Surrogate-model predictions for known or invented materials (not simulated directly).

When β-Al1.25In0.5Ga0.25O3/β-Al0.75In0.5Ga0.75O3, pseudomorphic on β-Al1.5Ga0.5O3(−201) is calculated with an ML model of a dielectric-dependent hybrid + SOC (remark: this method failed a lab check), the hole barrier from the first layer into the second is -0.19 eV. We ran ML-DFT-r2SCAN on the (10-12) surface of AlIn2 (P63/mmc) and found that its work function is 3.99 eV. When the (111) surface of GdHo3O6 (Ia-3) (from the bulk band edges) is calculated with ML-DFT-HSE06 (remark: 4f levels left out), the ionization potential is 6.77 eV. When a Ta3Mg electrode on amorphous Al2O3 is calculated with ML-DFT-r2SCAN (remark: a learned potential made the glass; this method failed a lab check), the effective work function is 3.45 eV.